At the ML-DFT-r2SCAN level, a (001)-oriented Zn<sub>3</sub>O<sub>2</sub>S surface [P2<sub>1</sub>, No. 4] shows a surface energy per unit area of 0.72 J/m2. At the ML-DD-RSH-CAM level, a vacancy on the Ag sublattice (V<sub>Ag</sub>) in wurtz-stannite Ag<sub>2</sub>CdSiS<sub>4</sub> (remark: further charges may be stable) shows an acceptor ionization energy (0/-1) of 0.15 eV. According to ML-r²SCAN with HSE06 band edges, ZrSi on a ZnO(0001) substrate (remark: this method failed a lab check) has an electron Schottky barrier of -0.79 eV. At the ML-DFT-r2SCAN level, a (10-11)-oriented LiMgAlTeO<sub>6</sub> surface [R3, No. 146] shows a surface energy per unit area of 1.42 J/m2. At the ML-DFT-r2SCAN level, the ruthenium boride Ru<sub>2</sub>B<sub>3</sub> [P6<sub>3</sub>/mmc, No. 194] shows an α<sub>V</sub>/3 at 300 K of 4.8 10⁻⁶/K. At the ML-DFT-r2SCAN level, the tungsten iron oxide WFe<sub>2</sub>O<sub>4</sub> [Fd-3m, No. 227] shows an E<sub>form</sub> of -1.54 eV per atom. According to ML-DFT-r2SCAN, RbMg<sub>2</sub>VMoO<sub>8</sub> [P2<sub>1</sub>/c, No. 14] has a predicted bandgap energy of 3.84 eV. According to ML-DFT-HSE06, Cs<sub>5</sub>Ba<sub>3</sub>Y<sub>6</sub>Sc<sub>3</sub>Cl<sub>18</sub>F<sub>20</sub> [Cmcm, No. 63] has a predicted bandgap energy of 5.89 eV. At the ML-DFT-r2SCAN level, the gold tin telluride AuSn<sub>2</sub>Te [Im-3, No. 204] shows an intrinsic resistivity at 300 K of 44.4 μΩ cm. At the ML-DFT-r2SCAN level, the potassium gold antimonide KAu<sub>6</sub>Sb<sub>2</sub> [P4/mmm, No. 123] shows a shear modulus of 11.2 GPa. At the ML-DFT-r2SCAN level, the erbium iridium germanide ErIrGe [Pnma, No. 62] shows a shear modulus of 74 GPa. According to ML-DFT-r2SCAN, GaW on amorphous ZrO2 with 2 O/nm² between them (remark: a learned potential made the glass; this method failed a lab check) has an eWF of 4.21 eV.